Estimates for ideal, clean interfaces

1. Fd-3m SrPd2(110) on I-42d CuInS2(110): ML-r2SCAN+rVV10 (remark: this method failed a lab check: work of separation) work of separation (WoS) 1.73 J/m²
2. P63/mmc Cd(10-11) on R-3m KSmS2(10-14): ML-r2SCAN+rVV10 (remark: this method failed a lab check: work of separation) work of separation (WoS) 0.65 J/m²
3. Pm3̄m Fe₄N(100)/Fm3̄m LaS(100) junction: ML-r2SCAN+rVV10 work of separation (WoS) 1.93 J/m²
4. Cmcm CaAg(010) on I4/m Ga2Te5(100): ML-r2SCAN+rVV10 (remark: this method failed a lab check: work of separation) work of separation (WoS) 1.51 J/m²
5. Pnma Co₂Si(100)/Pm3̄m Ni₃Si(110) junction: ML-r2SCAN+rVV10 work of separation (WoS) 5.42 J/m²
6. Os(0001) coating on C40-type VSi₂(0001): ML-r2SCAN+rVV10 (remark: this method has passed no lab check, and failed one on pairs that react) interfacial cleavage energy 5.04 J/m²
7. P6₃mc InN(112̄0)/Fm3̄m ThO₂(110) junction: ML-r2SCAN+rVV10 work of separation (WoS) 1.09 J/m²
8. Fm-3m Ca(100) on Fm-3m Co2MnGa(110): ML-r2SCAN+rVV10 work of separation (WoS) 2.29 J/m²